Surrogate-model predictions

ML-predicted r2SCAN+rVV10 gives a HoHg (100)/PbS (110) junction (remark: this method failed a lab check: work of separation) a work of separation W_sep of 2.38 J m⁻². ML-predicted r2SCAN+rVV10 predicts that R-3m PdCoO2(0001) on P63/mmc BN(0001) (remark: this method failed a lab check: work of separation) has a work of separation W_sep of 1.34 J m⁻². ML-predicted r2SCAN+rVV10 gives a WN (10-10)/CaCd2Sb2 (0001) junction (remark: this method failed a lab check: work of separation) a work of separation W_sep of 0.57 J m⁻². ML-predicted r2SCAN+rVV10 predicts that a Co2MnAl (100)/SrTiO3 (100) junction (remark: this method failed a lab check: work of separation) has a work of separation W_sep of 2.99 J m⁻². ML-predicted r2SCAN+rVV10 predicts that the MgWO4 (010) (wolframite type)/Ti (0001) interface (remark: this method failed a lab check: a work of adhesion's change between two substrates) has a work of separation W_sep of 3.25 J m⁻². ML-predicted r2SCAN+rVV10 predicts that an Ir3Ge7 (110)/DyNiSb (110) junction (remark: this method failed a lab check: work of separation) has a work of separation W_sep of 2.3 J m⁻². ML-predicted r2SCAN+rVV10 predicts that a Cu (111)/Ca3VN3 (001) junction (remark: this method failed a lab check: work of separation) has a work of separation W_sep of 1.89 J m⁻². ML-predicted r2SCAN+rVV10 gives I4/mcm Zr2Si(211) on P4/mmm MnPd(001) a work of separation W_sep of 3.46 J m⁻². ML-predicted r2SCAN+rVV10 predicts that P-3m1 AgScSe2(10-10) on I-42d CuPN2(110) has a work of separation W_sep of 1.1 J m⁻². ML-predicted r2SCAN+rVV10 predicts that P6/mmm ZrB2(11-20) on Pm-3m SmRh(100) has a work of separation W_sep of 4.33 J m⁻². ML-predicted r2SCAN+rVV10 predicts that Fm-3m Ag(111) on I4/mmm TiGa3(101) has a work of separation W_sep of 2.24 J m⁻². ML-predicted r2SCAN+rVV10 predicts that P4/mmm FePt(001) on Pm-3m ZrIr3(100) has a work of separation W_sep of 6.83 J m⁻². ML-predicted r2SCAN+rVV10 gives Pm-3m NiAl(111) on I4/mmm Ba3In2O6(001) (remark: this method failed a lab check: work of separation) a work of separation W_sep of 1.7 J m⁻². ML-predicted r2SCAN+rVV10 predicts that a TaN (10-10) (P-6m2)/FeAl6 (001) junction has a work of separation W_sep of 2.07 J m⁻². ML-predicted r2SCAN+rVV10 predicts that a Ta2C (0001)/NbB2 (10-11) junction has a work of separation W_sep of 4.82 J m⁻². ML-predicted r2SCAN+rVV10 predicts that a TiGa3 (112)/K (110) junction has a work of separation W_sep of 0.88 J m⁻². ML-predicted r2SCAN+rVV10 gives a Hf2Ge (211)/Ti2GaN (0001) junction a work of separation W_sep of 4.12 J m⁻². ML-predicted r2SCAN+rVV10 predicts that a PdSb2 (111)/Te2O5 (100) junction (remark: this method failed a lab check: work of separation) has a work of separation W_sep of 1.78 J m⁻². ML-predicted r2SCAN+rVV10 predicts that a BaSnF6 (01-12)/Sr4P2O (001) junction has a work of separation W_sep of 0.78 J m⁻². ML-predicted r2SCAN+rVV10 gives a W2B (101)/CaCrO4 (101) junction (remark: this method failed a lab check: work of separation) a work of separation W_sep of 2.14 J m⁻². ML-predicted r2SCAN+rVV10 predicts that a Hf3Te2 (001)/Ba2ZrO4 (001) junction (remark: this method failed a lab check: work of separation) has a work of separation W_sep of 0.37 J m⁻². ML-predicted r2SCAN+rVV10 gives I4/m Nb21S8(110) on R-3m RbHoSe2(10-14) (remark: this method failed a lab check: work of separation) a work of separation W_sep of 1.41 J m⁻². ML-predicted r2SCAN+rVV10 predicts that a CoGa (111)/CdCl2 (0001) junction (remark: this method failed a lab check: work of separation) has a work of separation W_sep of 0.88 J m⁻². ML-predicted r2SCAN+rVV10 gives a KDyS2 (0001)/RbAgO (110) junction a work of separation W_sep of 0.39 J m⁻².